Values estimated by a neural network for real and hypothetical materials (not calculations):

RbBa2AgTeSeF2 (P1)
functional: ML-DFT-HSE06
estimated band-gap energy: 2.73 eV

Mg6Cd4GeSb20 (C2/c)
functional: ML-GW (G0W0@HSE06)
estimated band-gap energy: 1.08 eV

Cs2USe3 (C2/m)
functional: ML-DFT-HSE06
estimated band-gap energy: 2.33 eV

Ge3MnTi2O8 (P-3m1)
functional: ML-DFT-HSE06
estimated band-gap energy: 3.14 eV

LiBeP (C2)
functional: ML-DFT-HSE06
estimated band-gap energy: 1.85 eV

LaAu2SnS4 (C2221)
functional: ML-DD-RSH-CAM with spin-orbit coupling
estimated band-gap energy: 1.01 eV

Mg3SnO5 (C2/m)
functional: ML-DFT-HSE06
estimated band-gap energy: 4.50 eV

V3O8 (Cmmm)
functional: ML-DFT-HSE06
estimated band-gap energy: 0.05 eV

HfCr2As3 (P63/mmc)
functional: ML-DFT-HSE06
estimated band-gap energy: 0.00 eV

AlFeCuAgTe3Se (P-1)
functional: ML-DD-r2SCANH with spin-orbit coupling
estimated band-gap energy: 0.97 eV

YGaBi2O6 (C2/m)
functional: ML-DFT-HSE06
estimated band-gap energy: 3.64 eV

C5H4 (Pm)
functional: ML-DFT-HSE06
estimated band-gap energy: 3.79 eV

K8Ca2Pr5C2Br20 (P-1)
functional: ML-DFT-HSE06
remark: 4f levels left out
estimated band-gap energy: 1.04 eV

KSr2OsO5 (Immm)
functional: ML-DD-r2SCANH with spin-orbit coupling
estimated band-gap energy: 3.08 eV

Ag5BiF8 (I-4m2)
functional: ML-DFT-HSE06
estimated band-gap energy: 3.28 eV

Zn12Ti23HfO60 (Cm)
functional: ML-DFT-HSE06
estimated band-gap energy: 4.39 eV